{"compound": "amorphous Sb81Sn15Ga4 oxide", "method": "ML-r²SCAN+rVV10", "remark": "a learned potential made the glass", "Young's modulus [GPa]": 85}
{"compound": "Si3GaC", "space_group": "Cmcm", "system": "(130) surface", "method": "an ML model of the study of adsorption in HSE06+D4 (starting from r²SCAN's structures)", "adsorption energy of Cl by HSE06+D4 [eV]": -1.6}
{"compound": "Ag(001) on Na2O(110) (antifluorite structure)", "method": "ML-r²SCAN+rVV10", "remark": "this method failed a lab check", "work of separation [J/m²]": 0.9}
{"compound": "BiLa3O2", "space_group": "C2/m, no. 12", "method": "ML-HSE06 hybrid DFT", "estimated band gap [eV]": 0.0}
{"compound": "Sc2Ba3O5Te(001)", "space_group": "P4/mmm, no. 123", "system": "from the bulk band edges", "method": "ML-r2SCAN meta-GGA", "ionization energy [eV]": 5.6}
{"compound": "Mo2SrO7", "space_group": "C2, no. 5", "method": "ML-r2SCAN meta-GGA", "shear modulus [GPa]": 15}
{"compound": "film of hexagonal Mg (10-10) on hexagonal WC (10-11)", "method": "ML-r²SCAN+rVV10", "remark": "this method failed a lab check", "work of separation [J/m²]": 2.7}
{"compound": "rhombohedral CdCl2 (0001)/cubic MgSe (100) interface", "method": "ML-r²SCAN+rVV10 with HSE06 band edges", "valence offset (film less substrate) [eV]": -3.6}
{"compound": "Rh (001) on Hf-terminated orthorhombic perovskite-type SrHfO3 (101)", "method": "ML-r²SCAN+rVV10 with HSE06 band edges", "electron barrier [eV]": 3.0}
{"compound": "In2MgO4(100)", "space_group": "Fd-3m, no. 227", "system": "from the bulk band edges", "method": "ML-r2SCAN meta-GGA", "ionization energy [eV]": 6.4}
{"compound": "magnesium calcium boron oxynitride glass (Mg0.64Ca0.33B0.03O0.456N0.373)", "method": "ML-r²SCAN with HSE06's shift", "remark": "a learned potential made the glass; this method failed a lab check", "estimated Tauc gap [eV]": 2.7}
{"compound": "a-Dy0.7Zr0.3O1.2N0.3 gate dielectric on GaN", "method": "ML-r²SCAN with hybrid band edges", "remark": "a learned potential made the glass; this method failed a lab check; 4f levels left out", "electron barrier [eV]": 1.2}
{"compound": "K2SrZn2Se4", "space_group": "P1", "method": "ML-HSE06 hybrid DFT", "estimated band gap [eV]": 2.8}
{"compound": "Cu3GePd2Rh3", "space_group": "Cc, no. 9", "method": "ML-r2SCAN meta-GGA", "plasma frequency [eV]": 3.3}
{"compound": "AuAgSbTe3(10-2)", "space_group": "P21/m, no. 11", "method": "ML-r²SCAN+rVV10", "surface energy [J/m2]": 0.4}
{"compound": "YSiAlO5", "space_group": "Pbam", "system": "at 300 K", "method": "ML-r²SCAN+U", "isotopically pure lattice thermal conductivity [W/(m K)]": 11}